Estimated by a model fitted to DFT

Q: What does ML-predicted HSE06 give for a Na–N defect pair (Na_i–N_i) in baddeleyite (ZrO2) (remark: shallow levels aren't counted)?
A: The ε(+2/0) − E_v is 2.29 eV.

Task: estimate the ML-HSE06 result for a Sc–Ga defect pair (Sc_La–Ga_La) in hexagonal La2O3 (remark: shallow levels aren't counted).
Answer: ε(+1/0) − E_v 0.63 eV

Task: estimate the ML-estimated HSE06 result for a vacancy–C defect pair (V_Se–C_W) in 2H-WSe2 (remark: shallow levels aren't counted).
Answer: ε(0/−1) − E_v 0.5 eV

Task: estimate the estimated HSE06 result for a Li–In defect pair (Li_Ga–In_Ga) in β-Ga2O3 (remark: shallow levels aren't counted).
Answer: ε(−1/−2) − E_v 1.63 eV

Q: What does ML-predicted HSE06 give for a Na–Cu defect pair (Na_i–Cu_i) in quartz (SiO2) (P3221) (remark: shallow levels aren't counted)?
A: The ε(+2/0) − E_v is 4.46 eV.

Task: estimate the ML-HSE06 result for a N–Co defect pair (N_i–Co_i) in wurtzite AlN (P63mc) (remark: shallow levels aren't counted).
Answer: ε(0/−2) − E_v 4.63 eV

Q: What does surrogate HSE06 give for a Zn–Sc defect pair (Zn_Si–Sc_Si) in beta-Si3N4 (remark: shallow levels aren't counted)?
A: The ε(+1/0) − E_v is 0.15 eV.

Q: What does ML-HSE06 give for C on O's site next to W on Hf's site in monoclinic HfO2 (P21/c) (remark: shallow levels aren't counted)?
A: The ε(+8/+6) − E_v is 1.33 eV.

Q: What does ML-HSE06 give for a Zn–Pd defect pair (Zn_Si–Pd_Si) in diamond cubic Si (remark: shallow levels aren't counted)?
A: The ε(0/−1) − E_v is 0.93 eV.

Q: What does estimated HSE06 give for a vacancy–Sn defect pair (V_Ti–Sn_Ti) in anatase (TiO2) (remark: shallow levels aren't counted)?
A: The ε(0/−4) − E_v is 1.89 eV.

Q: What does ML-predicted HSE06 give for Na on Al's site next to Re on Al's site in rhombohedral LaAlO3 (R-3c) (remark: shallow levels aren't counted)?
A: The ε(−1/−2) − E_v is 4.46 eV.

Q: What does ML-estimated HSE06 give for a F–Al defect pair (F_N–Al_Si) in sinoite (Si2N2O) (remark: shallow levels aren't counted)?
A: The ε(−1/−3) − E_v is 6.08 eV.

Q: What does ML-estimated HSE06 give for a K–Fe defect pair (K_Al–Fe_Al) in α-Al2O3 (remark: shallow levels aren't counted)?
A: The ε(−1/−2) − E_v is 2.37 eV.

Q: What does surrogate HSE06 give for Ba on Ga's site next to Sn on Ga's site in wurtzite GaN (P63mc) (remark: shallow levels aren't counted)?
A: The ε(+2/+1) − E_v is 0.22 eV.

Task: estimate the ML-HSE06 result for a Fe–vacancy defect pair (Fe_i–V_O) in periclase (MgO) (remark: shallow levels aren't counted).
Answer: ε(+5/+4) − E_v 0.56 eV

Q: What does surrogate HSE06 give for a Fe–Cu defect pair (Fe_i–Cu_i) in zinc-blende SiGe (F-43m) (chemically ordered alloy) (remark: shallow levels aren't counted)?
A: The ε(+2/+1) − E_v is 0.17 eV.